Estimates from a network trained on simulations for real and hypothetical materials (not calculations)

Tb$_{2}$Cu$_{2}$Sn in P4/mbm by ML-r²SCAN -> G 38 GPa
MgSn7Nb8O28 in C2 by ML-r²SCANh -> heat of formation -2.4 eV/atom
GaAs/In0.75Al0.25P on InAs(110) by ML-HSE06 with spin–orbit coupling (remark: this method failed a lab check) -> valence band offset (GaAs relative to In$_{0.75}$Al$_{0.25}$P) 0.6 eV
Y$_{5}$AgSiBi in Fmmm by ML-r²SCAN -> incompressibility 62 GPa